| Formula | Space group | System | Functional | Result |
|---|---|---|---|---|
| NiCr2GeO6(100) slab | Pnma | from the bulk band edges | ML-HSE06 hybrid DFT | ionization potential 6.74 eV |
| Sc2Mg5Zr | I4/mmm | - | ML-r2SCAN meta-GGA | plasma frequency 3.06 eV |
| La3Fe2OsO9 | I-42d | - | ML-HSE06 hybrid DFT | predicted band gap 1.42 eV |
| V3H5Ru2O15 | P4/mcc | - | ML-HSE06 hybrid DFT | predicted band gap 1.59 eV |